Machine-learning estimates for known or invented materials:

Task: estimate the ML-r²SCAN+rVV10 result for cubic Si(100) on trigonal Ge3N4(10-10) (remark: this method failed a lab check).
Answer: W_sep 2.72 J/m2

Q: What does ML-r²SCAN+rVV10 give for cubic GaSb(100) on orthorhombic PtO2(010) (remark: this method failed a lab check)?
A: The W_sep is 2.74 J/m2.

Q: What does ML-r²SCAN+rVV10 give for cubic RhSi(110) on cubic TaN(100) (remark: this method failed a lab check)?
A: The W_sep is 2.24 J/m2.

Task: estimate the ML-r²SCAN+rVV10 result for Pm-3m NiAl(111) on P212121 GeF2(101) (remark: this method failed a lab check).
Answer: W_sep 1.39 J/m2

Q: What does ML-r²SCAN+rVV10 give for orthorhombic OsSb2(010) on trigonal BaSb2O6(10-11) (remark: this method failed a lab check)?
A: The W_sep is 0.90 J/m2.

Task: estimate the ML-r²SCAN+rVV10 result for hexagonal YSi2(10-11) on cubic TaN(100) (remark: this method failed a lab check).
Answer: W_sep 1.65 J/m2

Task: estimate the ML-r²SCAN+rVV10 result for R-3m B(11-20) on Fd-3m LaPt2(111) (remark: this method failed a lab check).
Answer: W_sep 3.51 J/m2

Task: estimate the ML-r²SCAN+rVV10 result for P63/mmc Nb4AlC3(0001) on Pbca HfO2(010) (remark: this method failed a lab check).
Answer: W_sep 2.71 J/m2